{"formula": "Ba3(BO3)Br3", "sg": "#2", "xc": "ML-r²SCAN", "remark": "without LO-TO splitting", "top optical phonon [cm-1]": 1367}
{"formula": "Ni2GeF6", "sg": "#64", "xc": "ML-r²SCAN", "remark": "without LO-TO splitting", "top optical phonon [cm-1]": 543}
{"formula": "LaAg2Sn2", "sg": "#36", "xc": "ML-r²SCAN", "remark": "without LO-TO splitting", "top optical phonon [cm-1]": 173}
{"formula": "LiMg2AlTe4", "sg": "#82", "xc": "ML-r²SCAN+rVV10", "remark": "without LO-TO splitting", "top optical phonon [cm-1]": 345}